Machine-learning estimates, not calculations

Ti(10-11) (P63/mmc) on Ga2O3(10-11) (R-3c) / ML-predicted r2SCAN+rVV10 (remark: this method failed a lab check: work of separation) / work of separation: 4.17 J/m²
GaP(110) (F-43m) on Bi2Al4O9(010) (Pbam) / ML-predicted r2SCAN+rVV10 / work of separation: 0.51 J/m²
Sc(0001)/MoSi2(110) / ML-predicted r2SCAN+rVV10 (remark: this method has passed no lab check, and failed one on pairs that react) / work of separation: 3.49 J/m²
I4/mcm Hf2Si(001) on P-6m2 WC(10-10) / ML-predicted r2SCAN+rVV10 / work of separation: 5.47 J/m²
P4/mmm MnPd(110) on I-42d CuGaS2(110) / ML-predicted r2SCAN+rVV10 (remark: this method failed a lab check: work of separation) / work of separation: 1.51 J/m²
HfMo2(110) (Fd-3m) on FeSi(110) (P213) / ML-predicted r2SCAN+rVV10 (remark: this method failed a lab check: work of separation) / work of separation: 4.82 J/m²
PbSe(110) (Fm-3m) on GeS(001) (Pnma) / ML-predicted r2SCAN+rVV10 / work of separation: 0.37 J/m²
YNi2(110) (Fd-3m) on BaSnF6(01-12) (R-3) / ML-predicted r2SCAN+rVV10 (remark: this method failed a lab check: work of separation) / work of separation: 3.1 J/m²